# Approximate values from a learned model

* Rb2CdH4 (Pnma): ML-r2SCAN with spin–orbit coupling conduction-band spin-splitting constant α 0.0000 eV Å
* MgNaScTeCl2 (Cmcm): ML-r2SCAN with spin–orbit coupling conduction-band spin-splitting constant α 0.0000 eV Å
* RbLiU2As2O12 (Cm): ML-r2SCAN with spin–orbit coupling conduction-band spin-splitting constant α 0.1331 eV Å
* Ca2MgCl6 (C2/m): ML-r2SCAN with spin–orbit coupling conduction-band spin-splitting constant α 0.0000 eV Å
* AuInI4 (I-4): ML-r2SCAN with spin–orbit coupling conduction-band spin-splitting constant α 0.1751 eV Å
* Tl2TeS4 (P-1): ML-r2SCAN with spin–orbit coupling conduction-band spin-splitting constant α 0.0000 eV Å
* KZnSb (C2/m): ML-r2SCAN with spin–orbit coupling conduction-band spin-splitting constant α 0.0000 eV Å
* BeC4N6 (Pnma): ML-r2SCAN with spin–orbit coupling conduction-band spin-splitting constant α 0.0000 eV Å